At the ML-DFT-HSE06 level, Al on Zn's site in ZnCO3 in R-3c (remark: further charges may be stable) shows an ε(+/0) − E_v of 5.19 eV. At the ML-DD-RSH-CAM level, zirconium-site vanadium in ordered Hf₀.₂₅Zr₀.₇₅O₂ in P1 (remark: further charges may be stable) shows an ε(+/0) − E_v of 1.89 eV. According to ML-r²SCAN with HSE06 band edges, a potassium-on-hydrogen antisite in KYbN₄H₈ in C2/c (remark: further charges may be stable) has an ε(+/0) − E_v of 1.21 eV. At the ML-r²SCAN with HSE06 band edges level, a sulfur-on-antimony antisite in Na₃SbS₃ in P2₁3 (remark: further charges may be stable) shows an ε(+/0) − E_v of 1.10 eV. According to ML-r²SCAN with HSE06 band edges, interstitial H in YInO2 in P63/mmc (remark: further charges may be stable) has an ε(+/0) − E_v of 0.76 eV. According to ML-DD-RSH-CAM, a tantalum-on-aluminum antisite in TaAlBa₂O₆ in I4/m (remark: further charges may be stable) has an ε(+/0) − E_v of 5.28 eV. At the ML-DFT-HSE06 level, oxygen-site chlorine in HfBa₂OS₃ in Pnnm (remark: further charges may be stable) shows an ε(+/0) − E_v of 2.77 eV. According to ML-DFT-HSE06, a gallium vacancy in GaCa₂AgO₄ in I4̄2m (remark: further charges may be stable) has an ε(+/0) − E_v of 0.72 eV. At the ML-DFT-HSE06 level, antimony-site carbon in Al₂SrSb₂O₇ in R32 (remark: further charges may be stable) shows an ε(+/0) − E_v of 1.52 eV. At the ML-DFT-HSE06 level, calcium-site manganese in ordered BaCa₂As₁.₂P₀.₈ in P3̄m1 (remark: further charges may be stable) shows an ε(+/0) − E_v of 0.16 eV. At the ML-DD-RSH-CAM level, an oxygen vacancy in Sr₃CO in Pnma (remark: further charges may be stable) shows an ε(+/0) − E_v of 0.97 eV. At the ML-r²SCAN+rVV10 with HSE06 band edges level, Se on Cd's site in CdMgSe2 in P-4m2 (remark: further charges may be stable) shows an ε(+/0) − E_v of 0.70 eV. According to ML-r²SCAN+rVV10 with HSE06 band edges, Cu on Ta's site in Cu3TaTe4 in P-43m (remark: further charges may be stable) has an ε(+/0) − E_v of 0.25 eV. According to ML-r²SCAN with HSE06 band edges, phosphorus-site selenium in GaP in P6₃mc (remark: further charges may be stable) has an ε(+/0) − E_v of 2.16 eV. At the ML-DFT-HSE06 level, fluorine-site chlorine in ZnSbF₅ in Cc (remark: further charges may be stable) shows an ε(+/0) − E_v of 0.97 eV. At the ML-DFT-HSE06 level, an oxygen vacancy in CaAs₂O₆ in Pnma (remark: further charges may be stable) shows an ε(+/0) − E_v of 2.78 eV. According to ML-DD-RSH-CAM, barium-site nickel in Pt₂BaS₃ in P4₁2₁2 (remark: further charges may be stable) has an ε(+/0) − E_v of 0.12 eV. At the ML-r²SCAN+rVV10 with HSE06 band edges level, interstitial S in CdS in I222 (remark: further charges may be stable) shows an ε(+/0) − E_v of 0.61 eV. According to ML-DFT-HSE06, gallium-site silicon in Ga₅Lu₃O₁₂ in Ia3̄d (remark: further charges may be stable) has an ε(+/0) − E_v of 5.32 eV. According to ML-r²SCAN with HSE06 band edges, zinc-site gadolinium in TaGaZn₂N₄ in I4̄ (remark: further charges may be stable; 4f levels left out) has an ε(+/0) − E_v of 3.40 eV. At the ML-DFT-HSE06 level, oxygen-site nitrogen in Zn₂P₂O₇ in C2/m (remark: further charges may be stable) shows an ε(+/0) − E_v of 0.02 eV. According to ML-r²SCAN with HSE06 band edges, an aluminum-on-sodium antisite in AlNaCs₂F₆ in Fm3̄m (remark: further charges may be stable) has an ε(+/0) − E_v of 7.44 eV. According to ML-DFT-HSE06, N vacancy in Ba2CaN2 in I4/mmm (remark: further charges may be stable) has an ε(+/0) − E_v of 1.18 eV. At the ML-r²SCAN with HSE06 band edges level, silicon-site phosphorus in SiS₂ in I4̄2d (remark: further charges may be stable) shows an ε(+/0) − E_v of 2.73 eV. At the ML-r²SCAN with HSE06 band edges level, the oxygen self-interstitial in TiMgO₃ in R3̄ (remark: further charges may be stable) shows an ε(+/0) − E_v of 1.36 eV. At the ML-r²SCAN with HSE06 band edges level, a zinc-on-calcium antisite in Zn₂Ca₂Te₃O in R3̄m (remark: further charges may be stable) shows an ε(+/0) − E_v of 0.01 eV. At the ML-DFT-HSE06 level, copper-site manganese in ZnCu₃O₄ in P4̄3n (remark: further charges may be stable) shows an ε(+/0) − E_v of 1.62 eV. According to ML-DFT-HSE06, the lithium interstitial in RbH in Fm3̄m (remark: further charges may be stable) has an ε(+/0) − E_v of 3.89 eV. At the ML-r²SCAN with HSE06 band edges level, a molybdenum vacancy in CaMo₄O₁₆P₂ in I4̄2m (remark: further charges may be stable) shows an ε(+/0) − E_v of 0.86 eV. At the ML-r²SCAN with HSE06 band edges level, silicon-site lanthanum in Be₄SiN₄ in P6₃mc (remark: further charges may be stable) shows an ε(+/0) − E_v of 0.69 eV. According to ML-r²SCAN with HSE06 band edges, Cd on Ag's site in Ag2SO3 in P21/c (remark: further charges may be stable) has an ε(+/0) − E_v of 2.34 eV.